Calculated results with some random noise added

At the approximate r2SCAN level, diffusion of interstitial As in orthorhombic Si2N2O in Cmc2_1 (1+ charge state) (remark: At the highest saddle the closed shell isn't the lowest electronic state; If the spin changes on the way, to 2 unpaired electrons, the barrier in r2SCAN could be as low as 0.53 eV; If the spin changes on the way, to 2 unpaired electrons, the barrier in HSE06 could be as low as 0.58 eV) shows a migration barrier (along [0 0 1]) of 0.84 eV. At the approximate r2SCAN level, diffusion of interstitial Sb in tetragonal SnO in P4/nmm (1- charge state) shows a migration barrier (within the (0 0 1) plane) of 0.67 eV. At the approximate r2SCAN level, diffusion of the Ca_Ga-Va_Ga complex in GaSb (4- charge state) (remark: The guest and the vacancy have formal charges of one sign, so they may repel, and be kept together only by the definition) shows a migration barrier (in all three dimensions) of 2.05 eV. According to approximate r2SCAN, diffusion of interstitial Zn in cuprite Cu2O in Pn-3m (2+ charge state) (remark: In r2SCAN a form with the displaced host atom further from the guest, or the host further rearranged, lies up to 0.1 eV below the lowest compact form; The lowest form's or the saddle's largest moves, in the smaller cell and then in HSE06, add up to over 0.8 Å, so HSE06's value is less sure) has a migration barrier (in all three dimensions) of 0.27 eV. At the approximate HSE06 level, Cl migration by the interstitial mechanism in WS2 in P63/mmc (bulk 2H, charge +1) shows a migration barrier (within the (0 0 1) plane) of 0.12 eV. According to approximate r2SCAN, diffusion of interstitial Sn in Ge (2+ charge state) has a migration barrier (in all three dimensions) of 1.73 eV. At the approximate r2SCAN level, diffusion of interstitial B in MgO (3+ charge state) shows a migration barrier (in all three dimensions) of 2.62 eV. According to approximate r2SCAN, Na migration by the interstitial mechanism in InGaZnO4 in P2/m (ordered crystalline, charge +1) has a migration barrier (along [0 1 0]) of 0.61 eV. At the approximate HSE06 level, diffusion of interstitial Au in wurtzite BeO in P6_3mc (1+ charge state) shows a migration barrier (within the (0 0 1) plane) of 1.54 eV. According to approximate r2SCAN, Ge migration by the vacancy mechanism in C in Fd-3m (diamond-cubic, on C's site, paired with a vacancy of C, charge -2) has a migration barrier (in all three dimensions) of 8.23 eV. According to approximate HSE06, diffusion of interstitial Ru in monoclinic HfO2 in P2_1/c (1+ charge state, unpaired electrons: 1) has a migration barrier (within the (1 0 0) plane) of 3.94 eV. According to approximate r2SCAN, diffusion of the Ta_Zr-Va_Zr complex in monoclinic ZrO2 in P2_1/c (3- charge state) has a migration barrier (along [0 0 1]) of 3.59 eV.